A fitted model's guesses for known or invented materials (not calculations).

ML-r²SCAN run on hexagonal YSi₃ [P6₃/mmc] finished: plasma frequency = 6.13 eV
ML-r²SCAN run on orthorhombic MnNi₅ [Amm2] finished: plasma frequency = 5.59 eV
ML-r²SCAN run on hexagonal V₃Ga₂Co₃ [P6₃/mmc] finished: plasma frequency = 1.82 eV
ML-r²SCAN run on orthorhombic Pt₅Zn₂Ge [Pbam] finished: plasma frequency = 2.81 eV
ML-r²SCAN run on monoclinic La₃Mg₃Ni₂ [C2/m] finished: r2SCAN plasma frequency = 2.80 eV
ML-r²SCAN run on orthorhombic Y₃Ir₂Zn₉ [Immm] finished: plasma frequency = 3.59 eV
ML-r²SCAN run on orthorhombic La₆Mg₄Mn₈Ag₃Ir₃ [Amm2] finished: plasma frequency = 1.61 eV
ML-r²SCAN run on Pr2Ti21B6 [P-62m] finished: plasma frequency = 1.73 eV